interface of InP with ZnCdSe (Zn fraction 0.1875) on a (110) AlAs substrate
functional: ML-HSE06 + spin-orbit coupling
remark: this method failed a lab check
hole barrier from the first layer into the second: 0.33 eV

interface of GaAsSb (Sb fraction 0.5) with InAlAs (In fraction 0.1875) on a (001) In₀.₁₈₇₅Al₀.₈₁₂₅As substrate
functional: ML-HSE06 + spin-orbit coupling
remark: this method failed a lab check
hole barrier from the first layer into the second: 1.01 eV

interface of InAlP (In fraction 0.625) with InGaP (In fraction 0.75) on a (001) GaAs substrate
functional: ML-HSE06 + spin-orbit coupling
remark: this method failed a lab check
hole barrier from the first layer into the second: -0.23 eV

AlAs0.875P0.125/In0.0625Al0.875Ga0.0625As on InP(001)
functional: ML-HSE06 + spin-orbit coupling
remark: this method failed a lab check
hole barrier from the first layer into the second: -0.08 eV

interface of InPSb (Sb fraction 0.4375) with AlGaSb (Al fraction 0.625) on a (001) In₀.₉₃₇₅Al₀.₀₆₂₅P substrate
functional: ML-HSE06 + spin-orbit coupling
remark: this method failed a lab check
hole barrier from the first layer into the second: -0.16 eV

Ge/Si0.65625Ge0.25Sn0.09375 on Si0.5Ge0.5(001)
functional: ML-HSE06 + spin-orbit coupling
remark: this method failed a lab check
hole barrier from the first layer into the second: 0.45 eV

interface of AlAs₀.₂₅P₀.₃₁₂₅Sb₀.₄₃₇₅ with CdMgS (Cd fraction 0.5625) on a (110) InP substrate
functional: ML-HSE06 + spin-orbit coupling
remark: this method failed a lab check
hole barrier from the first layer into the second: 1.86 eV

In0.3125Al0.6875As/In0.6875Al0.3125As0.625P0.375 on GaAs(001)
functional: ML-HSE06 + spin-orbit coupling
remark: this method failed a lab check
hole barrier from the first layer into the second: -0.10 eV

GaAs0.9375Sb0.0625/Si0.5Ge0.5 on GaAs(110)
functional: ML-HSE06 + spin-orbit coupling
remark: this method failed a lab check
hole barrier from the first layer into the second: -0.12 eV

interface of ZnMgTe (Zn fraction 0.9375) with In₀.₆₈₇₅Ga₀.₃₁₂₅As₀.₅₆₂₅Sb₀.₄₃₇₅ on a (110) GaSb substrate
functional: ML-HSE06 + spin-orbit coupling
remark: this method failed a lab check
hole barrier from the first layer into the second: -0.53 eV

AlAs0.75Sb0.25/In0.625Al0.0625Ga0.3125As0.625P0.375 on AlSb(001)
functional: ML-HSE06 + spin-orbit coupling
remark: this method failed a lab check
hole barrier from the first layer into the second: -0.05 eV

interface of AlGaAs (Al fraction 0.25) with GaAsSb (Sb fraction 0.4375) on a (001) InP substrate
functional: ML-HSE06 + spin-orbit coupling
remark: this method failed a lab check
hole barrier from the first layer into the second: -0.33 eV

interface of GaP with GaAs on a (001) GaAs₀.₁₈₇₅P₀.₈₁₂₅ substrate
functional: ML-HSE06 + spin-orbit coupling
remark: this method failed a lab check
hole barrier from the first layer into the second: -0.65 eV

interface of SiSn (Sn fraction 0.125) with SiGe (Ge fraction 0.75) on a (001) Ge substrate
functional: ML-HSE06 + spin-orbit coupling
remark: this method failed a lab check
hole barrier from the first layer into the second: -0.25 eV

interface of InGaAs (In fraction 0.5625) with Al₀.₆₈₇₅Ga₀.₃₁₂₅As₀.₉₃₇₅P₀.₀₆₂₅ on a (001) InP substrate
functional: ML-HSE06 + spin-orbit coupling
remark: this method failed a lab check
hole barrier from the first layer into the second: 0.23 eV

interface of ZnSTe (Te fraction 0.875) with AlAs on a (001) InP substrate
functional: ML-HSE06 + spin-orbit coupling
remark: this method failed a lab check
hole barrier from the first layer into the second: 0.34 eV